# Values estimated by a neural network for possibly hypothetical materials

[ML-r²SCAN] a-SiO2/a-HfO2 heterostructure with a ternary oxide interlayer of 75 cation% Ca and 25 cation% B (remark: a learned potential made the glass; this method failed a lab check; the HfO2 is largely crystalline): threshold voltage shift = -0.719 V